A fitted model's guesses for possibly hypothetical materials:

crystal	space group	method	E_form [eV atom⁻¹]
Ba8HfZr3Pb8O24	R-3	ML-r2SCAN	-2.58
Li4NiAl4Sn4	P-43m	ML-r2SCAN	-0.23
SrIn6	P4/nbm	ML-r2SCAN	-0.29
MnIr2Te2S2	P-1	ML-r2SCAN	-0.45
monoclinic Mn3Pd6Sn	C2/m, no. 12	ML-r2SCAN	-0.49
triclinic Y2CoNiC	P-1, no. 2	ML-r2SCAN	-0.30
tetragonal La4Rh2Pd	I-42d, no. 122	ML-r2SCAN	-0.73
tetragonal Sc2IF5	P4/mbm, no. 127	ML-r2SCAN	-3.73
hexagonal Pd6SiAs2	P-62m, no. 189	ML-r2SCAN	-0.47
tetragonal Gd4Si3	P-42_1c, no. 114	ML-PBEsol	-0.72
trigonal MgGaBr5	P-3m1, no. 164	ML-r²SCAN+rVV10	-1.24
triclinic NaRaLaWO6	P1, no. 1	ML-r2SCAN	-2.89
monoclinic Y2Zn3Al	Cm, no. 8	ML-r2SCAN	-0.48
tetragonal Y2ScMo8	P4/mmm, no. 123	ML-r2SCAN	0.12
MnSiPTe	R3m	ML-r²SCAN+rVV10	-0.14
cubic Th3Ni3Sb4	I-43d, no. 220	ML-r²SCAN+rVV10	-0.96
Zr9Cr2Ni3O11	Pmm2	ML-r2SCAN	-2.54
monoclinic Fe2V2C3	C2/m, no. 12	ML-r2SCAN	-0.19
tetragonal Cu2AuAsS4	I-42m, no. 121	ML-r²SCAN+rVV10	-0.14
tetragonal ScZrPdZn	P4mm, no. 99	ML-r2SCAN	-0.54
trigonal BaSr2Sb2	P-3m1, no. 164	ML-r²SCAN+rVV10	-1.25
orthorhombic ordered CdS0.5Se0.5	Cmmm, no. 65	ML-r²SCAN+rVV10	-0.68
orthorhombic CuMnO2	Cmcm, no. 63	ML-r²SCAN+U	-1.45
Ba3Ni2P4	Fdd2	ML-r2SCAN	-0.97
monoclinic BeFeV2O7	P2_1/c, no. 14	ML-r²SCAN+U	-2.36
Li2N6H4O8S2·2H2O	P-1	ML-r²SCAN+rVV10	-0.84
rhombohedral Cs5KH6	R32, no. 155	ML-r²SCAN+rVV10	-0.25
tetragonal Hf2Fe11Ni3P2N6	I4mm, no. 107	ML-r2SCAN	-0.46
tetragonal SrHI	P4/nmm, no. 129	ML-r2SCAN	-1.38
orthorhombic Zr4PtGa	Cmmm, no. 65	ML-r2SCAN	-0.58
MoAs2Ir6	Cmcm	ML-r2SCAN	-0.08
cubic MgNi6Al	Fm-3m, no. 225	ML-r2SCAN	-0.22